Estimated by a model fitted to DFT

## Hf(0001)/ZnAl2O4(001) (spinel type) interface
ML-estimated r2SCAN+rVV10 results
remark: this method failed a lab check: a work of adhesion's change between two substrates
ideal work of separation (W_sep): 1.7 J m⁻²

## film of orthorhombic Si2N2O(110) on trigonal MgO2H2(0001)
ML-estimated r2SCAN+rVV10 results
separation work: 1.9 J m⁻²

## La(111)/NiGe(210) (MnP type) interface
ML-estimated r2SCAN+rVV10 results
remark: this method has passed no lab check, and failed one on pairs that react
ideal work of separation (W_sep): 2.9 J m⁻²

## film of cubic Rh(110) on orthorhombic SrRuO3(100)
ML-estimated r2SCAN+rVV10 results
separation work: 2.6 J m⁻²

## film of orthorhombic Cu2SnTe3(010) on cubic Al(111)
ML-estimated r2SCAN+rVV10 results
separation work: 0.9 J m⁻²

## film of hexagonal Ti2GaN(0001) on hexagonal Mg(0001)
ML-estimated r2SCAN+rVV10 results
separation work: 2.7 J m⁻²

## Cmcm Pd3S(110) on Pm-3m CsPbCl3(110)
ML-estimated r2SCAN+rVV10 results
remark: this method failed a lab check: work of separation
separation work: 0.6 J m⁻²

## film of tetragonal WSi2(101) on rhombohedral KLaS2(10-14)
ML-estimated r2SCAN+rVV10 results
remark: this method failed a lab check: work of separation
separation work: 0.9 J m⁻²